Machine-learning estimates, not calculations

surrogate r²SCAN+rVV10 run on Mo5Ge3 (110) [I4/mcm] covered by Pt3Ge (101) [I4/mcm] finished: work of separation = 3.84 J/m²
surrogate r²SCAN+rVV10 run on CuSbS2 (001) [Pnma] covered by Cd (10-10) [P6_3/mmc] (remark: this method failed a lab check: work of separation) finished: work of separation = 0.6 J/m²